Surrogate-model predictions

Calculations on ScB₂(0001) (P6/mmm) with a Ni(111) (Fm3̄m) overlayer with ML-estimated r2SCAN+rVV10 yield a work of separation of 5.4 J/m².
With ML-estimated r2SCAN+rVV10, we obtain for PrMg(100) (Pm3̄m) with a Ti₃AlN(110) (Pm3̄m) overlayer a work of separation of 2.8 J/m².
Calculations on K(110)/rock salt-type KBr(001) with ML-estimated r2SCAN+rVV10 (remark: this method failed a lab check: a work of adhesion's change between two substrates) yield a work of separation of 0.2 J/m².
Calculations on Rb₂HgO₂(001) (I4/mmm) with a K₂PdCl₄(111) (P4/mmm) overlayer with ML-estimated r2SCAN+rVV10 yield a work of separation of 0.2 J/m².
With ML-estimated r2SCAN+rVV10, we obtain for R-3 La4Ti3O12(01-12) on P-31m BaSb2O6(11-20) a work of separation of 1.3 J/m².
With ML-estimated r2SCAN+rVV10, we obtain for P-62m TaN(10-11) on Fm-3m Ag(111) a work of separation of 1.9 J/m².
Calculations on CaSb₂O₆(101̄2) (P3̄1m) with a LaNi₂(100) (Fd3̄m) overlayer with ML-estimated r2SCAN+rVV10 (remark: this method failed a lab check: work of separation) yield a work of separation of 3.9 J/m².
With ML-estimated r2SCAN+rVV10, we obtain for MoO₂(101) (P4₂/mnm) with an YPt₂(110) (Fd3̄m) overlayer a work of separation of 2.5 J/m².
Calculations on ZrAl₃(001) (I4/mmm) with a Cr₃C₂(001) (Pnma) overlayer with ML-estimated r2SCAN+rVV10 yield a work of separation of 4.3 J/m².
Calculations on Fe₂B(001) (I4/mcm) with a HfMo₂(110) (Fd3̄m) overlayer with ML-estimated r2SCAN+rVV10 yield a work of separation of 4.7 J/m².
With ML-estimated r2SCAN+rVV10, we obtain for Ag(111)/anti-rutile-type Ti₂N(110) (remark: this method has passed no lab check, and failed one on pairs that react) a work of separation of 2.4 J/m².
Calculations on Ca₃WO₆(010) (P2₁/c) with a KTaO₃(110) (Pm3̄m) overlayer with ML-estimated r2SCAN+rVV10 yield a work of separation of 2.3 J/m².